Surrogate-model predictions

Compound & Theory & Remark & Result \\
\hline
rutile RuO$_{2}$(100) on a hexagonal Sr(0001) substrate & surrogate r2SCAN+rVV10 & - & work per unit area to separate the interface into two free surfaces 3.81 J/m2 \\
tetragonal Ba$_{2}$PbO$_{4}$(001) on a cubic FeSi(100) substrate & surrogate r2SCAN+rVV10 & - & work per unit area to separate the interface into two free surfaces 2.41 J/m2 \\
RuAl(110) deposited on Sn-ended SrSnO$_{3}$(010) & surrogate r2SCAN+rVV10 & this method failed a lab check: a work of adhesion's change between two substrates & reversible work per unit area to separate the interface into two free surfaces 2.43 J/m2 \\
R3m KNO3(11-20) on Fm-3m HfO2(111) & surrogate r2SCAN+rVV10 & - & work per unit area to separate the interface into two free surfaces 0.61 J/m2 \\
fluorite-type NiSi$_{2}$(110) on a D03 LaMg$_{3}$(110) substrate & surrogate r2SCAN+rVV10 & - & work per unit area to separate the interface into two free surfaces 2.48 J/m2 \\
trigonal MgAl$_{2}$C$_{2}$(10$\bar{1}$1) on a trigonal Tm$_{2}$O$_{2}$S(0001) substrate & surrogate r2SCAN+rVV10 & - & work per unit area to separate the interface into two free surfaces 1.55 J/m2 \\
α-MoB(001) on a hexagonal Mg(0001) substrate & surrogate r2SCAN+rVV10 & - & work per unit area to separate the interface into two free surfaces 2.52 J/m2 \\
Fm-3m Pb(110) on P-31m CaSb2O6(11-20) & surrogate r2SCAN+rVV10 & this method failed a lab check: work of separation & work per unit area to separate the interface into two free surfaces 1.16 J/m2 \\
CuPd(110) deposited on KCl(001) & surrogate r2SCAN+rVV10 & this method failed a lab check: a work of adhesion's change between two substrates & reversible work per unit area to separate the interface into two free surfaces 0.54 J/m2 \\
C2/m Lu2Si2O7(110) on Pnna GeAsSe(001) & surrogate r2SCAN+rVV10 & - & work per unit area to separate the interface into two free surfaces 0.28 J/m2 \\
L21 Co$_{2}$FeAl(100) on a tetragonal AgLaOS(001) substrate & surrogate r2SCAN+rVV10 & this method failed a lab check: work of separation & work per unit area to separate the interface into two free surfaces 2.16 J/m2 \\
hexagonal Ba$_{4}$Ta$_{2}$O$_{9}$(10$\bar{1}$0) on a half-Heusler NbFeSb(110) substrate & surrogate r2SCAN+rVV10 & - & work per unit area to separate the interface into two free surfaces 0.84 J/m2 \\
hexagonal PtSn(10$\bar{1}$0) on a cubic ScPt$_{3}$(110) substrate & surrogate r2SCAN+rVV10 & - & work per unit area to separate the interface into two free surfaces 3.35 J/m2 \\
orthorhombic YGe$_{3}$(001) on a hexagonal NiAs(10$\bar{1}$1) substrate & surrogate r2SCAN+rVV10 & - & work per unit area to separate the interface into two free surfaces 2.11 J/m2 \\
hexagonal Zr$_{5}$Si$_{3}$(10$\bar{1}$0) on an orthorhombic Bi$_{2}$GeO$_{5}$(110) substrate & surrogate r2SCAN+rVV10 & this method failed a lab check: work of separation & work per unit area to separate the interface into two free surfaces 3.48 J/m2 \\
cubic CdS(110) on a cubic Rb$_{2}$Te(110) substrate & surrogate r2SCAN+rVV10 & - & work per unit area to separate the interface into two free surfaces 0.58 J/m2 \\
cubic TaIr$_{3}$(100) on a tetragonal ZnGa$_{2}$Te$_{4}$(100) substrate & surrogate r2SCAN+rVV10 & this method failed a lab check: work of separation & work per unit area to separate the interface into two free surfaces 2.36 J/m2 \\
cubic Sr$_{3}$SnO(110) on a fcc Cu(110) substrate & surrogate r2SCAN+rVV10 & - & work per unit area to separate the interface into two free surfaces 1.39 J/m2 \\
cubic ZnSe(110) on a tetragonal Cu$_{2}$CdGeSe$_{4}$(103) substrate & surrogate r2SCAN+rVV10 & - & work per unit area to separate the interface into two free surfaces 0.42 J/m2 \\
P2/c ScNbO4(010) on I4/mmm SrO2(001) & surrogate r2SCAN+rVV10 & - & work per unit area to separate the interface into two free surfaces 1.02 J/m2 \\
monoclinic Nb$_{2}$Se(001) on a tetragonal Ti$_{5}$Si$_{4}$(100) substrate & surrogate r2SCAN+rVV10 & - & work per unit area to separate the interface into two free surfaces 2.13 J/m2 \\
orthorhombic NbB(111) on a rhombohedral LiPb(01$\bar{1}$2) substrate & surrogate r2SCAN+rVV10 & - & work per unit area to separate the interface into two free surfaces 1.87 J/m2 \\
hexagonal perovskite Ba$_{5}$Ta$_{4}$O$_{15}$(0001) on a tetragonal PbClF(001) substrate & surrogate r2SCAN+rVV10 & - & work per unit area to separate the interface into two free surfaces 0.31 J/m2 \\
Be(0001) deposited on N-ended ε-TaN-type TaN(11$\bar{2}$1) & surrogate r2SCAN+rVV10 & this method has passed no lab check, and failed one on pairs that react & reversible work per unit area to separate the interface into two free surfaces 2.71 J/m2 \\
bcc Ta(110) on a rhombohedral AlF$_{3}$(11$\bar{2}$0) substrate & surrogate r2SCAN+rVV10 & this method failed a lab check: work of separation & work per unit area to separate the interface into two free surfaces 0.79 J/m2 \\
orthorhombic ZrSi(001) on a monoclinic Ag$_{2}$ZnSiO$_{4}$(010) substrate & surrogate r2SCAN+rVV10 & this method failed a lab check: work of separation & work per unit area to separate the interface into two free surfaces 2.17 J/m2 \\
tetragonal HgI$_{2}$(001) on a rhombohedral NaHoS$_{2}$(10$\bar{1}$4) substrate & surrogate r2SCAN+rVV10 & - & work per unit area to separate the interface into two free surfaces 0.22 J/m2 \\
Ruddlesden-Popper Ca$_{3}$Ti$_{2}$O$_{7}$(110) on a rhombohedral NaBiO$_{3}$(0001) substrate & surrogate r2SCAN+rVV10 & - & work per unit area to separate the interface into two free surfaces 0.68 J/m2 \\
Fd-3m Si(110) on Amm2 KNbO3(010) & surrogate r2SCAN+rVV10 & - & work per unit area to separate the interface into two free surfaces 1.43 J/m2 \\
Pd(001) deposited on ZrC(110) & surrogate r2SCAN+rVV10 & this method has passed no lab check, and failed one on pairs that react & reversible work per unit area to separate the interface into two free surfaces 4.26 J/m2 \\
rhombohedral KLaO$_{2}$(10$\bar{1}$4) on an orthorhombic Bi$_{2}$TeO$_{6}$(010) substrate & surrogate r2SCAN+rVV10 & - & work per unit area to separate the interface into two free surfaces 1.32 J/m2 \\
cubic V$_{3}$Sn(100) on a tetragonal ZnSiAs$_{2}$(100) substrate & surrogate r2SCAN+rVV10 & this method failed a lab check: work of separation & work per unit area to separate the interface into two free surfaces 2.38 J/m2 \\